Estimates, from a fitted model

ML-estimated stiffness coefficient C12 [GPa]:
Zn₂Dy | 38
Co0.4Ni0.6 | 130
Br₃.₂₃Pt₀.₀₈Zr₀.₉₂ | 9
Al₁.₁Pt₂.₉ | 200
Nb₀.₂Mo₀.₈ | 160
CoB₂ | 180
VY | 49
Mo₀.₉Nb₀.₁ | 160
TcAg₂F₆ | 41
Nb₁.₄₃Ge₂.₅₇ (Pm3̄n) | 76
HoK₂TeBr₉ | 9
TaSr₂YbO₆ | 72
Mg₂Mn₂O₅Sn₂Sr₃ | 59
Ni₂SiS₄ | 54
Re0.3Tc0.7 | 250
Ni0.2Cu0.8Fe2O4 | 140
Pd₀.₉₈Nd₀.₀₂ (Fm3̄m) | 160
VSi₀.₉₄Sn₁.₀₆ | 56
V₀.₇₆Cr₀.₂₄ | 130
Mn₂.₈₂Sn₁.₁₈ | 45
CsBa3Cl7 | 15
AlS (Fm3̄m) | 44
Nb₀.₅₅Mn₂.₄₅ | 51
Fe₂.₉₂₅Ce₀.₀₈₁Mg₀.₀₆₄₉Zn₀.₀₀₄₁Al₁.₉Si₃O₁₂ | 110
Pt0.94Rh0.06 | 240
Ti₄La₂Sr₆O₁₇ | 90
Fe₁.₁Ni₂.₉ | 150
PtCu₂Bi | 110
SbAg | 54
Ta3Ge2 | 130
HoBa₂HSe₃ | 26
Nb₀.₄Mo₀.₆ (Im3̄m) | 150